Machine-learning estimates, not calculations

a film of NbSi2(0001) on BaMoO3(100) was studied in ML-r²SCAN+rVV10, where its ideal work of separation equals 2.6 J/m². a NiAl(110) coating on TiO2-terminated BaTiO3(001) was studied in ML-r²SCAN+rVV10 (remark: this method failed a lab check: a work of adhesion's change between two substrates), where its ideal work of separation equals 1.6 J/m².